Surrogate-model predictions

We ran ML-predicted r2SCAN+rVV10 on orthorhombic iron diselenide (101) covered by cubic aluminum (100) (remark: this method failed a lab check: work of separation) and found that its work of separation is 1.1 J/m².
When rhombohedral RbTmS2 (10-14) covered by cubic TiW (111) [bcc (111)] is calculated with ML-predicted r2SCAN+rVV10 (remark: this method failed a lab check: work of separation), the work of separation is 1.7 J/m².
When P6/mmm TaB2(0001) on R-3m RbYS2(0001) is calculated with ML-predicted r2SCAN+rVV10 (remark: this method failed a lab check: work of separation), the work of separation is 0.4 J/m².
When cubic lead telluride (110) covered by cubic radium (110) is calculated with ML-predicted r2SCAN+rVV10 (remark: this method failed a lab check: work of separation), the work of separation is 0.8 J/m².
We ran ML-predicted r2SCAN+rVV10 on Cmcm Zr3AlN(010) on Immm Nb3B4(001) and found that its work of separation is 4.6 J/m².
We ran ML-predicted r2SCAN+rVV10 on orthorhombic Fe3Al2Si4 (021) covered by cubic iridium (111) and found that its work of separation is 5 J/m².
We ran ML-predicted r2SCAN+rVV10 on rhombohedral Bi4Te3 (10-14) covered by hexagonal magnesium telluride (10-10) and found that its work of separation is 0.5 J/m².
When Pd(001) on NiGe(210) (MnP structure) is calculated with ML-predicted r2SCAN+rVV10 (remark: this method has passed no lab check, and failed one on pairs that react), the work of separation is 3.5 J/m².
When P-6m2 GaSe(0001) on Pmn21 Cu2CdGeS4(010) is calculated with ML-predicted r2SCAN+rVV10, the work of separation is 0.3 J/m².
When cubic ThNiSn (100) covered by cubic HfRu (100) is calculated with ML-predicted r2SCAN+rVV10 (remark: this method failed a lab check: work of separation), the work of separation is 3.3 J/m².
When titanium disilicide (001) [Cmcm] covered by hexagonal Hf3Al3C5 (0001) is calculated with ML-predicted r2SCAN+rVV10, the work of separation is 2.6 J/m².
We ran ML-predicted r2SCAN+rVV10 on tetragonal copper gallium diselenide (110) covered by orthorhombic yttrium scandate (001) and found that its work of separation is 1.3 J/m².
We ran ML-predicted r2SCAN+rVV10 on orthorhombic calcium chloride (010) covered by tetragonal molybdenum dioxide (100) (remark: this method failed a lab check: work of separation) and found that its work of separation is 0.6 J/m².
When tetragonal zinc germanium phosphide (100) covered by cubic LaRu2 (100) is calculated with ML-predicted r2SCAN+rVV10 (remark: this method failed a lab check: work of separation), the work of separation is 3 J/m².
We ran ML-predicted r2SCAN+rVV10 on hexagonal Mo2GaC (10-12) covered by orthorhombic nickel monoboride (010) and found that its work of separation is 3.2 J/m².
We ran ML-predicted r2SCAN+rVV10 on hexagonal YGa2 (0001) covered by hexagonal Ru7B3 (0001) and found that its work of separation is 3.9 J/m².
When monoclinic tin niobate (001) covered by rhombohedral LiPb (11-20) is calculated with ML-predicted r2SCAN+rVV10 (remark: this method failed a lab check: work of separation), the work of separation is 1 J/m².
When cubic ScAuSn (100) covered by cubic HfIr3 (100) is calculated with ML-predicted r2SCAN+rVV10 (remark: this method failed a lab check: work of separation), the work of separation is 4.2 J/m².
When Im-3m Na(110) on P213 RhSi(110) is calculated with ML-predicted r2SCAN+rVV10, the work of separation is 1.6 J/m².
We ran ML-predicted r2SCAN+rVV10 on cubic gold (111) covered by cubic diiridium phosphide (100) and found that its work of separation is 3.1 J/m².
When tetragonal cadmium tin phosphide (110) covered by cubic ruthenium aluminide (100) is calculated with ML-predicted r2SCAN+rVV10 (remark: this method failed a lab check: work of separation), the work of separation is 4.2 J/m².
We ran ML-predicted r2SCAN+rVV10 on cubic titanium nitride (100) covered by hexagonal neodymium (0001) and found that its work of separation is 1.6 J/m².
We ran ML-predicted r2SCAN+rVV10 on cubic palladium diarsenide (100) covered by hexagonal nickel arsenide (10-10) and found that its work of separation is 1.5 J/m².
We ran ML-predicted r2SCAN+rVV10 on trigonal hafnium diselenide (0001) covered by cubic Co2MnSi (111) (remark: this method failed a lab check: work of separation) and found that its work of separation is 1.6 J/m².